formula & theory & remark & unrelaxed work of separation [J/m²] \\
\hline
crystalline WZrN2/a-HfO2 interface & ML-r2SCAN & a learned potential made the glass & 1.5 \\